Machine-learning estimates, not calculations

ML-estimated r2SCAN+rVV10 gives KSmS2(10-14)/Nd2O2Te(103) a work of separation of 0.93 J/m².